Machine-learning estimates for known or invented materials (not calculations).

Task: estimate the ML-DD-r²SCANH with spin-orbit coupling result for Y2Ti2SnPb4O13 (space group Pm).
Answer: DD-r2SCANH minimum direct gap minus fundamental gap 0.105 eV